Estimated by a model fitted to DFT

Re-ended rhenium diboride-structured ReB₂(0001) with a Fe(110) overlayer by ML-estimated r2SCAN+rVV10 (remark: this method has passed no lab check, and failed one on pairs that react) -> ideal work of separation 5.41 J/m²
Cmcm ScGe(111) on Fm-3m Ni(111) by ML-estimated r2SCAN+rVV10 -> ideal work of separation 3.26 J/m²
R-3m PdCoO2(01-12) on P6/mmm SrAg5(10-10) by ML-estimated r2SCAN+rVV10 -> ideal work of separation 2.01 J/m²
cubic LuS(100)/ilmenite-type CaSnO₃(101̄4) interface by ML-estimated r2SCAN+rVV10 (remark: this method failed a lab check: work of separation) -> ideal work of separation 2.34 J/m²
Si-ended X1 oxyorthosilicate-structured La₂SiO₅(010) with a Pt(001) overlayer by ML-estimated r2SCAN+rVV10 (remark: this method failed a lab check: a work of adhesion's change between two substrates) -> ideal work of separation 0.95 J/m²
P-421c Pd4Se(110) on Fm-3m Pt(100) by ML-estimated r2SCAN+rVV10 -> ideal work of separation 3.89 J/m²
α-Ti₃AlC₂(0001)/hexagonal LaGa₂(0001) interface by ML-estimated r2SCAN+rVV10 -> ideal work of separation 3.57 J/m²
wolframite-structured InTaO₄(010) with a Ni(111) overlayer by ML-estimated r2SCAN+rVV10 (remark: this method failed a lab check: a work of adhesion's change between two substrates) -> ideal work of separation 1.75 J/m²
monoclinic TaSb₂(201̄)/cubic SrO(100) interface by ML-estimated r2SCAN+rVV10 (remark: this method failed a lab check: work of separation) -> ideal work of separation 0.59 J/m²
monoclinic CoGe(001)/tetragonal Hf₅Te₄(110) interface by ML-estimated r2SCAN+rVV10 -> ideal work of separation 2.32 J/m²
β-W(110)/tetragonal InGaSb₂(112) [zincblende (110)] interface by ML-estimated r2SCAN+rVV10 (remark: this method failed a lab check: work of separation) -> ideal work of separation 2.65 J/m²
cubic Ti₂C(111)/hexagonal Nb₂AlC(0001) interface by ML-estimated r2SCAN+rVV10 -> ideal work of separation 5.76 J/m²